Estimated by a model fitted to DFT

ML-estimated r2SCAN+rVV10 gives CdBr2(0001) [P6_3mc] with a Th(110) [Fm-3m] overlayer (remark: this method failed a lab check: work of separation) an interfacial work of separation of 1.35 J/m². ML-estimated r2SCAN+rVV10 gives C2/c GdNbO4(110) on Pm-3m Ca3PN(110) an interfacial work of separation of 1.59 J/m². ML-estimated r2SCAN+rVV10 predicts that SrS(100) [Fm-3m] with a LiI(100) [Fm-3m] overlayer has an interfacial work of separation of 0.66 J/m². ML-estimated r2SCAN+rVV10 predicts that YSi2(11-20) [P6/mmm] with a Ba2Nb5O9(001) [P4/mmm] overlayer has an interfacial work of separation of 1.23 J/m². ML-estimated r2SCAN+rVV10 predicts that P6/mmm LaCu2(10-11) on C2/m TaAs2(20-1) has an interfacial work of separation of 2.47 J/m². ML-estimated r2SCAN+rVV10 predicts that Li2O(111) [Fm-3m] with a Ta2C(01-11) [P-3m1] overlayer (remark: this method failed a lab check: work of separation) has an interfacial work of separation of 1.35 J/m². ML-estimated r2SCAN+rVV10 predicts that Na(110) on Nb2O5(111) (remark: this method failed a lab check: a work of adhesion's change between two substrates) has an interfacial work of separation of 1.34 J/m². ML-estimated r2SCAN+rVV10 predicts that AuZn(100) [Pm-3m] with a Mn3Ga(001) [I4/mmm] overlayer has an interfacial work of separation of 2.96 J/m². ML-estimated r2SCAN+rVV10 predicts that Pm-3m RuAl(111) on R3m MoS2(0001) (remark: this method failed a lab check: work of separation) has an interfacial work of separation of 1.66 J/m². ML-estimated r2SCAN+rVV10 gives TaB(010) [Cmcm] with an YPt3(100) [Pm-3m] overlayer an interfacial work of separation of 5.45 J/m². ML-estimated r2SCAN+rVV10 gives CrB4(100) [Pnnm] with a Co2MnGa(100) [Fm-3m] overlayer an interfacial work of separation of 5.64 J/m². ML-estimated r2SCAN+rVV10 predicts that SrAg5(11-21) [P6/mmm] with an Er(0001) [P6_3/mmc] overlayer has an interfacial work of separation of 2.29 J/m².